# Learned estimates of DFT results for known or invented materials

formula	space group	functional	remark	result
1L-MoTe₂/TaS₂ interface	-	ML-r2SCAN+rVV10 with HSE06 band edges	this method failed a lab check	n-type SBH 1.43 eV
Cmcm TaB(111) on P3m1 CuScS2(11-20)	-	ML-r2SCAN+rVV10 with HSE06 band edges	this method failed a lab check	n-type SBH 0.65 eV
1L-MoS₂/Ru(0001) interface	-	ML-r2SCAN+rVV10 with HSE06 band edges	this method failed a lab check	n-type SBH 0.74 eV
B₀.₁₉C₀.₃₂N₀.₁₉H₀.₃ glass (ρ = 2.766 g/cm³)	-	ML-r2SCAN+rVV10	a learned potential made the glass	Young's modulus 444 GPa
fcc Ag(100) contact on hexagonal AlN(11-20)	-	ML-r2SCAN+rVV10 with HSE06 band edges	this method failed a lab check	n-type SBH 2.85 eV
ordered Sr₀.₆Ca₀.₄O	Cmmm, #65	ML-r2SCAN meta-GGA	-	electron effective mass 0.59 m₀
VNi₃Sb₃	Pbca, #61	ML-r2SCAN+rVV10	-	predicted band gap Eg 0.00 eV
(113) Cd₂GeO₄ surface	Fddd, #70	ML-r2SCAN meta-GGA	-	VBM depth below vacuum 6.71 eV